Machine-learning estimates, not calculations

1. YbHg(110)/FeAl<sub>6</sub>(100): surrogate r²SCAN+rVV10 W<sub>sep</sub> 2.12 J m⁻²
2. Pd(111) on V-terminated A15-structured V<sub>3</sub>Si(111): surrogate r²SCAN+rVV10 (remark: this method has passed no lab check, and failed one on pairs that react) W<sub>sep</sub> 4.61 J m⁻²
3. Pd(100)/YPd<sub>3</sub>(100): surrogate r²SCAN+rVV10 W<sub>sep</sub> 3.82 J m⁻²
4. Bi(01-12)/Rb<sub>2</sub>ZnCl<sub>4</sub>(001): surrogate r²SCAN+rVV10 (remark: this method failed a lab check: work of separation) W<sub>sep</sub> 0.19 J m⁻²
5. Ti<sub>2</sub>InN(0001)/Y<sub>3</sub>Ge<sub>5</sub>(011): surrogate r²SCAN+rVV10 W<sub>sep</sub> 3.54 J m⁻²
6. Ce(001) on Si-ended CoSi(111) (FeSi structure): surrogate r²SCAN+rVV10 (remark: this method has passed no lab check, and failed one on pairs that react) W<sub>sep</sub> 3.78 J m⁻²
7. Mo<sub>2</sub>B(101)/Cr<sub>3</sub>C<sub>2</sub>(001): surrogate r²SCAN+rVV10 W<sub>sep</sub> 5.09 J m⁻²
8. Mo(110)/Yb<sub>3</sub>Si<sub>5</sub>(10-11): surrogate r²SCAN+rVV10 W<sub>sep</sub> 3.43 J m⁻²
9. LaNi<sub>2</sub>(111)/LaZn(100): surrogate r²SCAN+rVV10 W<sub>sep</sub> 2.41 J m⁻²
10. PbO(100)/TaRuSb(110): surrogate r²SCAN+rVV10 W<sub>sep</sub> 0.79 J m⁻²
11. Ti<sub>3</sub>AlC<sub>2</sub>(0001)/ZrB<sub>12</sub>(110): surrogate r²SCAN+rVV10 W<sub>sep</sub> 5.5 J m⁻²
12. Cmcm ScGe(111) on Cmcm Hf3AlN(010): surrogate r²SCAN+rVV10 W<sub>sep</sub> 3.05 J m⁻²
13. FeSe<sub>2</sub>(101)/Rb<sub>2</sub>PtS<sub>2</sub>(011): surrogate r²SCAN+rVV10 W<sub>sep</sub> 0.43 J m⁻²
14. R-3c MgCO3(10-14) on R-3m BaGeF6(01-12): surrogate r²SCAN+rVV10 W<sub>sep</sub> 0.77 J m⁻²
15. Fe<sub>3</sub>O<sub>4</sub>(100)/MoN(10-10): surrogate r²SCAN+rVV10 W<sub>sep</sub> 2.56 J m⁻²
16. Sn(101)/TbNiSb(110): surrogate r²SCAN+rVV10 (remark: this method failed a lab check: work of separation) W<sub>sep</sub> 1.49 J m⁻²
17. Pm-3m Ti3AlN(100) on Cmcm ScGe(001): surrogate r²SCAN+rVV10 W<sub>sep</sub> 2.5 J m⁻²
18. W<sub>2</sub>C(010)/MnIr(101): surrogate r²SCAN+rVV10 W<sub>sep</sub> 4.46 J m⁻²
19. BP(111)B/Ca<sub>3</sub>SiO(110): surrogate r²SCAN+rVV10 W<sub>sep</sub> 1.71 J m⁻²
20. SrSn(111)/NdCd(110): surrogate r²SCAN+rVV10 W<sub>sep</sub> 1.52 J m⁻²
21. YSi(001)/TiGa<sub>3</sub>(112): surrogate r²SCAN+rVV10 W<sub>sep</sub> 2.04 J m⁻²
22. LaRh<sub>2</sub>(111)/V<sub>8</sub>N(100): surrogate r²SCAN+rVV10 W<sub>sep</sub> 3.38 J m⁻²
23. Pd(001) on MgB2(10−11) (aluminium diboride structure): surrogate r²SCAN+rVV10 (remark: this method has passed no lab check, and failed one on pairs that react) W<sub>sep</sub> 3.86 J m⁻²
24. VP(10-10)/LiO(10-12): surrogate r²SCAN+rVV10 (remark: this method failed a lab check: work of separation) W<sub>sep</sub> 2.84 J m⁻²
25. I41md NbP(001) on Pm-3m SrTl(100): surrogate r²SCAN+rVV10 W<sub>sep</sub> 2.59 J m⁻²
26. K(110) on ZrO<sub>2</sub>(100) (polar orthorhombic hafnia type): surrogate r²SCAN+rVV10 (remark: this method failed a lab check: a work of adhesion's change between two substrates) W<sub>sep</sub> 0.76 J m⁻²
27. cubic C(110)/Ba<sub>2</sub>BiSbO<sub>6</sub>(10-14): surrogate r²SCAN+rVV10 W<sub>sep</sub> 1.96 J m⁻²
28. TiTc(110)/CoGe<sub>2</sub>(201): surrogate r²SCAN+rVV10 W<sub>sep</sub> 4.07 J m⁻²
29. CaMg<sub>2</sub>Bi<sub>2</sub>(0001)/Na<sub>2</sub>Se(111): surrogate r²SCAN+rVV10 W<sub>sep</sub> 0.85 J m⁻²
30. ScGe(111)/Ru<sub>5</sub>Si<sub>3</sub>(010): surrogate r²SCAN+rVV10 W<sub>sep</sub> 3.06 J m⁻²
31. P63/mmc Hf2S(10-10) on Im-3m Cs(110): surrogate r²SCAN+rVV10 W<sub>sep</sub> 0.65 J m⁻²
32. P63/mcm Zr5Si3(10-10) on I4/mcm Mo5Si3(110): surrogate r²SCAN+rVV10 W<sub>sep</sub> 3.98 J m⁻²